Estimates, from a fitted model

Each compound, then its ML-estimated Debye temperature θ_D [kelvin]
ZrCdHgRh intermetallic: 212
Ir3CdC (iridium cadmium carbide): 280
BrK0.2O3Rb0.8: 221
Pr3EuEr3MnS11: 275
CaMnSi3 (calcium manganese silicide): 469
Li0.5Ho0.5 intermetallic: 191
TmSi2Ni2: 399
YbTlRh4: 230
CaSb: 248
Tb4AlAu intermetallic (F-43m): 193
GdZnMo2O8 (gadolinium zinc molybdenum oxide) (Pbca): 328
GdIr3Si2 (gadolinium iridium silicide) (P6/mmm): 346
TeP2: 237
CrSi6Nb3: 632
EuGe3Ru (I4mm): 258
K3Sr9Al4As11 (potassium strontium aluminum arsenide): 240
Lu0.9Ho0.1InPt4: 232
Cl3Tl: 123
V0.22Nb0.78 intermetallic: 274
ScCoAsO: 373
Ge7Mo3: 506
BaHo2 intermetallic: 133
Eu2Ge3Se8: 190
Ni4Sn4.98As7.02 (nickel tin arsenide): 274